Estimated by a model fitted to DFT

ML-predicted HSE06 run on zinc-blende AlAs, nearest-neighbour configuration of a vacancy left by a missing Al atom and O occupying one As site finished: fixed-charge binding energy (q = -1) = 2.07 eV